Formula	Symmetry	Theory	Remark	Minimum lattice thermal conductivity [W/(m K)]
tetragonal ZnIn₁₄Sn	P4/mmm	ML-r²SCAN	probably metallic, and in good metals electrons carry most of the heat	0.278
triclinic Ge₆H₆N₂O₂	P-1	ML-r²SCAN+rVV10	-	0.668
tetragonal CaPd₂Ag₄	I4/mmm	ML-r²SCAN	probably metallic, and in good metals electrons carry most of the heat	0.613
LaPt2In6	Immm	ML-r²SCAN	probably metallic, and in good metals electrons carry most of the heat	0.507
cubic MnZnGa₄Co₆	Im-3m	ML-r²SCAN	probably metallic, and in good metals electrons carry most of the heat	1.31
hexagonal Sr₃Sc₂P₃	P6₃/mcm	ML-r²SCAN+rVV10	probably metallic, and in good metals electrons carry most of the heat	0.718
ScZnInSn	Pmmm	ML-r²SCAN	probably metallic, and in good metals electrons carry most of the heat	0.603
monoclinic La₈ZnIn₂	C2/m	ML-r²SCAN	probably metallic, and in good metals electrons carry most of the heat	0.310